# A fitted model's guesses for materials that may not exist

When KBa4SrZn12 (P6/mmm) is calculated with ML-r2SCAN meta-GGA, the plasma frequency is 3.52 eV. We ran ML-r2SCAN meta-GGA on Tl5Br6 (C2/m) and found that its plasma frequency is 1.53 eV. We ran ML-r2SCAN+U on CrTi2O6 (I4_1md) and found that its plasma frequency is 0.45 eV. We ran ML-r2SCAN meta-GGA on Sc8In2Ni3Ge2Pt3 (P6_3mc) and found that its plasma frequency is 1.89 eV. When La3ZrIn12 (P4/mmm) is calculated with ML-r2SCAN meta-GGA, the plasma frequency is 4.79 eV. When Mo24GaSi7 (Im-3) is calculated with ML-r2SCAN meta-GGA, the plasma frequency is 4.19 eV. We ran ML-r2SCAN meta-GGA on Ca2Pt4InGa3 (P-4m2) and found that its plasma frequency is 4.62 eV. When ZrNiF2 (Pnma) is calculated with ML-r2SCAN meta-GGA, the plasma frequency is 1.20 eV.